Surrogate-model predictions

{"formula": "I41/amd YSi2(001) on Pm-3m Pd3Sn(111)", "xc": "estimated r2SCAN+rVV10", "work of separation [J/m²]": 2.77}